Surrogate-model predictions for possibly hypothetical materials (not calculations).

ML-DFT-r2SCAN gives NbV2C (P-3m1) a mean linear thermal expansion at 300 K of 5.6 ppm/K. ML-DFT-r2SCAN gives Ta4IrC3 (P63/mmc) a mean linear thermal expansion at 300 K of 5.7 ppm/K. ML-r2SCAN+rVV10, quasi-harmonic to first order predicts that BaTa₃InAs₂S₇ (No. 81) has a mean linear thermal expansion at 300 K by r2SCAN of 10.1 10⁻⁶/K. ML-DFT-r2SCAN gives Sc5Pd4Si6 (Immm) a mean linear thermal expansion at 300 K of 10.2 ppm/K. ML-r2SCAN, quasi-harmonic to first order gives TiFeCoAl (No. 216) a mean linear thermal expansion at 300 K by r2SCAN of 6.9 10⁻⁶/K. ML-DFT-r2SCAN predicts that Ti₃Al₄C₆ (No. 166) has a mean linear thermal expansion at 300 K of 6.9 ppm/K. ML-r2SCAN, quasi-harmonic to first order gives Mg2CuZn3 (R-3m) a mean linear thermal expansion at 300 K by r2SCAN of 18.5 10⁻⁶/K. ML-r2SCAN, quasi-harmonic to first order predicts that Zr2Tl2Se3 (P63/mmc) has a mean linear thermal expansion at 300 K by r2SCAN of 17.5 10⁻⁶/K. ML-r2SCAN, quasi-harmonic to first order predicts that LiZr2N3 (Cmcm) has a mean linear thermal expansion at 300 K by r2SCAN of 7.7 10⁻⁶/K. ML-DFT-r2SCAN predicts that Zn₂CoSb (No. 160) has a mean linear thermal expansion at 300 K of 17.7 ppm/K. ML-r2SCAN, quasi-harmonic to first order predicts that FrNO₂ (No. 152) has a mean linear thermal expansion at 300 K by r2SCAN of 31.0 10⁻⁶/K. ML-r2SCAN, quasi-harmonic to first order predicts that Ta10NiIr5 (P42/mmc) has a mean linear thermal expansion at 300 K by r2SCAN of 6.0 10⁻⁶/K. ML-r2SCAN, quasi-harmonic to first order predicts that In₄B₆O₁₅ (No. 146) has a mean linear thermal expansion at 300 K by r2SCAN of 3.2 10⁻⁶/K. ML-r2SCAN, quasi-harmonic to first order predicts that SrMg₂Zn₂Cu₂ (No. 38) has a mean linear thermal expansion at 300 K by r2SCAN of 19.0 10⁻⁶/K. ML-r2SCAN, quasi-harmonic to first order gives Ni₂₉Al₅P₅ (No. 99) a mean linear thermal expansion at 300 K by r2SCAN of 11.1 10⁻⁶/K. ML-r2SCAN, quasi-harmonic to first order predicts that Cu3MoO3 (Pmm2) has a mean linear thermal expansion at 300 K by r2SCAN of 6.9 10⁻⁶/K. ML-r2SCAN, quasi-harmonic to first order predicts that CsCuPdF₅ (No. 74) has a mean linear thermal expansion at 300 K by r2SCAN of 17.7 10⁻⁶/K. ML-r2SCAN, quasi-harmonic to first order predicts that Fe₃CoAg₂ (No. 123) has a mean linear thermal expansion at 300 K by r2SCAN of 14.5 10⁻⁶/K. ML-r2SCAN+rVV10 predicts that BaCoTe₃ (No. 57) has a mean linear thermal expansion at 300 K of 17.4 ppm/K. ML-r2SCAN+rVV10 predicts that boron monoselenide (No. 194) has a mean linear thermal expansion at 300 K of 7.5 ppm/K. ML-r2SCAN, quasi-harmonic to first order predicts that In₃C (No. 147) has a mean linear thermal expansion at 300 K by r2SCAN of 17.8 10⁻⁶/K. ML-DFT-r2SCAN predicts that Mg₆In₃Ag₃Ge₂S₁₄ (No. 65) has a mean linear thermal expansion at 300 K of 16.6 ppm/K. ML-r2SCAN+U gives Pd2ThO4 (I41/a) a mean linear thermal expansion at 300 K of 6.5 ppm/K. ML-r2SCAN, quasi-harmonic to first order predicts that Si₂Ir₃Rh₆Pb (No. 225) has a mean linear thermal expansion at 300 K by r2SCAN of 9.2 10⁻⁶/K.